{"formula": "MnPdVTe4", "sg": "Cm", "xc": "ML-HSE06", "predicted E_g [eV]": 0.0}
{"formula": "CaHg3Ti4O12", "sg": "Im-3", "xc": "ML-HSE06", "predicted E_g [eV]": 3.1}
{"formula": "MgSnTe2", "sg": "P3m1", "xc": "ML-HSE06", "predicted E_g [eV]": 1.5}
{"formula": "Rb2LiCu2Cl7", "sg": "I4/mmm", "xc": "ML-HSE06", "predicted E_g [eV]": 0.0}
{"formula": "Cs3AuO", "sg": "Pnma", "xc": "an ML model of an optimally tuned hybrid", "predicted E_g [eV]": 2.3}
{"formula": "InY3(BO3)4", "sg": "R-3", "xc": "ML-HSE06", "predicted E_g [eV]": 6.1}
{"formula": "K6Si10O23", "sg": "P-62m", "xc": "ML-HSE06", "predicted E_g [eV]": 6.0}
{"formula": "Pb4Sn2SbAsO13", "sg": "C2", "xc": "ML-HSE06", "predicted E_g [eV]": 2.1}
{"formula": "TiC10", "sg": "Cmmm", "xc": "ML-HSE06", "predicted E_g [eV]": 0.0}
{"formula": "Zn8Ga9N7O11", "sg": "P3m1", "xc": "ML-GW (G0W0 from r²SCAN)", "predicted E_g [eV]": 2.4}
{"formula": "Li2NpHfN4", "sg": "P2/m", "xc": "ML-HSE06", "predicted E_g [eV]": 2.2}
{"formula": "Rb13Ag2P5", "sg": "Cmcm", "xc": "ML-HSE06", "predicted E_g [eV]": 1.1}
{"formula": "YZnInTe3", "sg": "Pnma", "xc": "ML-HSE06", "predicted E_g [eV]": 1.3}
{"formula": "Sr3Si4", "sg": "C2/c", "xc": "ML-HSE06", "predicted E_g [eV]": 0.0}
{"formula": "K2Hf2TlAgCl12", "sg": "P-31c", "xc": "ML-HSE06", "predicted E_g [eV]": 4.6}
{"formula": "Li3InO3", "sg": "P1", "xc": "ML-HSE06", "predicted E_g [eV]": 4.4}
{"formula": "Ba3SrMg2U2O12", "sg": "R3m", "xc": "ML-HSE06", "predicted E_g [eV]": 3.8}
{"formula": "Ca2CdIn(OH)S4", "sg": "P-3m1", "xc": "ML-HSEsol", "predicted E_g [eV]": 2.4}
{"formula": "K7ZnCd5In4Se18", "sg": "P1", "xc": "ML-HSE06", "predicted E_g [eV]": 1.1}
{"formula": "C15H12N2O4Se", "sg": "P-1", "xc": "ML-HSE06", "predicted E_g [eV]": 3.0}
{"formula": "MgCuAl2Te4", "sg": "P-1", "xc": "ML-DD-r²SCANH with spin-orbit coupling", "predicted E_g [eV]": 2.2}
{"formula": "V3Sb2Te7H3Se3", "sg": "P3121", "xc": "ML-HSE06", "predicted E_g [eV]": 0.9}
{"formula": "Ra2HgO2Br2", "sg": "C2/m", "xc": "ML-HSE06", "predicted E_g [eV]": 4.3}
{"formula": "Hf16Zr8Sn7RuO64", "sg": "P-42m", "xc": "ML-HSE06", "predicted E_g [eV]": 3.1}